Crystal  Symmetry  Method  Bulk modulus [GPa]
CoIr2S5  C2/m  ML-r2SCAN+rVV10  95
NdOsAl  Pnma  ML-r²SCAN  115
BaNi3CuAl  P2/m  ML-r²SCAN  85
monoclinic BiCuO<sub>6</sub>Te  Pc  ML-r²SCAN  139
Zr2Co2In  P4/mbm  ML-r²SCAN  123
hexagonal Au<sub>2</sub>Ir<sub>6</sub>Se<sub>5</sub>  P-62m  ML-r²SCAN  160
hexagonal GeIn<sub>4</sub>Mg<sub>3</sub>  P-6m2  ML-r²SCAN  48.3
Mg4Zn6Cd2Se11S  P1  ML-r2SCAN+rVV10  59
tetragonal Ca<sub>4</sub>PbZn<sub>3</sub>  P4/mmm  ML-r²SCAN  37.4
rhombohedral Ca<sub>4</sub>Ge<sub>2</sub>Pt<sub>3</sub>Rh<sub>6</sub>Zn<sub>3</sub>  R-3  ML-r²SCAN  124
YOI  R-3m  ML-r²SCAN  26.1
monoclinic S<sub>4</sub>Th<sub>2</sub>Zn  C2/m  ML-r²SCAN  53